A fitted model's guesses for known or invented materials (not simulated directly).

ML-DFT (r2SCAN) predicts that a neutral zinc vacancy in IrZn<sub>2</sub> (I4/mmm, No. 139) (under zinc-rich conditions) has a formation enthalpy of 1.05 eV.